# Approximate values from a learned model for known or invented materials

| Formula | Symmetry | System | Method | Surface formation energy [J m-2] |
|---|---|---|---|---|
| Sc4SiC2Sb | P-6m2 | (20-23) surface | ML-r2SCAN meta-GGA | 1.3 |